Rough figures, taken from calculations and perturbed at random.

Result for GaSe on HfNBr, approximate r2SCAN+rVV10 with HSE06 band edges level, CBM of the top layer relative to the bottom layer: 0.70 eV.
Estimated CBM of the top layer relative to the bottom layer for the SrFI/Mo0.5W0.5S2 vdW heterojunction (approximate r2SCAN+rVV10 with HSE06 band edges): about 2.31 eV.
As for the MoSeS/WTeS vdW heterojunction, the CBM of the top layer relative to the bottom layer with approximate r2SCAN+rVV10 with HSE06 band edges comes out at about -0.1 eV.
Density functional theory with approximate r2SCAN+rVV10 with HSE06 band edges puts the CBM of the top layer relative to the bottom layer for the LaOI/ZrSeS vdW heterojunction at 2.03 eV.
This section concerns the MoTeS/MoSSe vdW heterojunction, whose CBM of the top layer relative to the bottom layer in approximate r2SCAN+rVV10 with HSE06 band edges is about -1.12 eV.
For the MoTeSe/MoSe2 vdW heterojunction, the CBM of the top layer relative to the bottom layer expected from approximate r2SCAN+rVV10 with HSE06 band edges is -0.14 eV.
